{"formula": "Rb3MoN3", "sg": "Cc", "xc": "ML-r²SCAN", "remark": "without LO-TO splitting", "highest optical phonon frequency at Γ [cm-1]": 956}
{"formula": "NbSn2 contact on CdZnTe2(001)", "xc": "ML-r²SCAN with HSE06 band edges", "remark": "this method failed a lab check", "Schottky barrier height for electrons [eV]": 0.79}
{"formula": "W7VN8", "sg": "P4/mmm", "xc": "ML-r²SCAN", "αV/3 at room temperature [ppm/K]": 5.3}
{"formula": "Cu3Ta7O19", "sg": "P63/m", "case": "(0001) surface, from the bulk band edges", "xc": "ML-r²SCAN", "VBM depth below vacuum [eV]": 6.93}
{"formula": "NaTaO3/NaSbO3 on a (001) Ba0.5Sr0.5Hf0.75Ti0.25O3 substrate", "xc": "an ML model of a dielectric-dependent hybrid + SOC", "remark": "this method failed a lab check", "VBM of the first layer relative to the second layer [eV]": 0.37}
{"formula": "Ta6Ni2Fe", "sg": "Immm", "xc": "ML-GGA-PBEsol", "enthalpy of formation [eV atom⁻¹]": -0.19}
{"formula": "LaAgW2O8", "sg": "C2/m", "case": "(100) surface", "xc": "ML-GGA-PBEsol", "VBM depth below vacuum [eV]": 5.92}
{"formula": "vanadium pentoxide(110) surface", "sg": "C2/m", "xc": "ML-r²SCAN", "VBM depth below vacuum [eV]": 8.43}
{"formula": "amorphous Si0.95Zr0.05O1.063N0.624", "xc": "ML-r²SCAN with HSE06's shift", "remark": "a learned potential made the glass; this method failed a lab check", "predicted Tauc bandgap Eg [eV]": 4.28}
{"formula": "Cr2SO6", "sg": "P42/mnm", "xc": "ML-r²SCAN+U", "bulk modulus K [GPa]": 243}
{"formula": "amorphous TiAl1.22N0.52/Si stack", "xc": "ML-r²SCAN with hybrid band edges", "remark": "a learned potential made the glass; this method failed a lab check", "CBM of the insulator relative to the semiconductor [eV]": 0.86}
{"formula": "Hf3SnO2N4", "sg": "Ibca", "xc": "ML-HSE", "predicted electronic band gap [eV]": 3.04}
{"formula": "V(110) bonded to MoB(110) (α-MoB structure)", "xc": "ML-r²SCAN+rVV10", "remark": "this method failed a lab check", "reversible work per unit area to separate the interface into two free surfaces [J/m^2]": 5.09}
{"formula": "K4Mg6Ag6Sn3Se20", "sg": "Cc", "xc": "ML-r²SCAN+rVV10", "κL (avg., isotopically pure, 300 K, r2SCAN-BTE) [W m-1 K-1]": 0.43}
{"formula": "Fm-3m BaS(100) on P42/mnm ZnF2(101)", "xc": "ML-r²SCAN+rVV10 with HSE06 band edges", "VBM of the film relative to the substrate [eV]": 3.24}
{"formula": "amorphous Si0.7In0.3O1.105N0.497", "xc": "ML-r²SCAN with HSE06's shift", "remark": "a learned potential made the glass; this method failed a lab check", "predicted Tauc bandgap Eg [eV]": 3.74}